Crystal; Space group; System; Theory; Remark; Trap level Et − Ev (-1/0) [eV]
BiB2O4F; P32, no. 145; sulfur incorporated on the fluorine sublattice (S_F); ML-r²SCAN with HSE06 band edges; further charges may be stable; 2.31
LiMg2BiTe (lithium magnesium bismuth telluride); I212121, no. 24; niobium incorporated on the tellurium sublattice (Nb_Te); ML-r²SCAN+rVV10 with HSE06 band edges; further charges may be stable; 0.96
AlTaO4; Pbcn; N on O's site; ML-HSE06; further charges may be stable; 2.13
InAlTe3 (indium aluminum telluride); Cc, no. 9; chromium incorporated on the indium sublattice (Cr_In); ML-r²SCAN+rVV10 with HSE06 band edges; further charges may be stable; 0.73
SrHfN2; R-3m; Mn on Hf's site; ML-HSE06; further charges may be stable; 0.70
SrCaSn; Pnma; Ga on Sn's site; ML-r²SCAN with HSE06 band edges; further charges may be stable; 0.29
Ga2Se3 (gallium selenide); Cc, no. 9; selenium on the gallium site (Se_Ga); ML-HSE06; further charges may be stable; 0.70
AgBO2; Cc, no. 9; germanium incorporated on the boron sublattice (Ge_B); ML-HSE06; further charges may be stable; 0.98